Values estimated by a neural network for possibly hypothetical materials (not calculations):

We ran ML-r2SCAN on KScIr<sub>5</sub>Ge<sub>2</sub> (space group P4/mmm) and found that its incompressibility is 86 GPa. When NiAlCrO<sub>4</sub> (space group P4<sub>1</sub>22) is calculated with ML-r2SCAN, the incompressibility is 217 GPa.